Estimates for ideal, clean interfaces

P212121 GeF2(011) on P3121 AlPO4(0001) / estimated r2SCAN+rVV10 / work of separation: 1.56 J/m²
PrMg$_2$(111) on Pt$_3$Te$_4$(0001) / estimated r2SCAN+rVV10 / work of separation: 1.93 J/m²
SrPd$_2$(111) on Ba$_5$Nb$_4$O$_{15}$(0001) / estimated r2SCAN+rVV10 (remark: this method failed a lab check: work of separation) / work of separation: 1.69 J/m²
P-3m1 Ba5Nb4O15(0001) on P63/mmc K3P(10-10) / estimated r2SCAN+rVV10 / work of separation: 0.98 J/m²
In(001) on rhombohedral Al$_2$O$_3$(01-12) / estimated r2SCAN+rVV10 (remark: this method failed a lab check: work of separation) / work of separation: 0.54 J/m²
Pnma BaCu2S2(101) on P-3m1 CaZn2As2(0001) / estimated r2SCAN+rVV10 / work of separation: 0.84 J/m²
Ga(100) on La$_{10}$Si$_8$O$_3$(10-10) / estimated r2SCAN+rVV10 / work of separation: 1.95 J/m²
AlTi$_4$N$_3$(0001) on Co$_2$FeGa(100) / estimated r2SCAN+rVV10 / work of separation: 4.77 J/m²
Cr$_2$AlC(0001) on Ca$_3$BiN(110) / estimated r2SCAN+rVV10 (remark: this method failed a lab check: work of separation) / work of separation: 1.18 J/m²
ZrPtGe(001) on CdSnP$_2$(101) / estimated r2SCAN+rVV10 (remark: this method failed a lab check: work of separation) / work of separation: 1.76 J/m²
NbSi$_2$(0001) on ZrRu(100) / estimated r2SCAN+rVV10 / work of separation: 4.87 J/m²
I4/mmm In(001) on P6/mmm SrPd5(10-10) / estimated r2SCAN+rVV10 / work of separation: 3.41 J/m²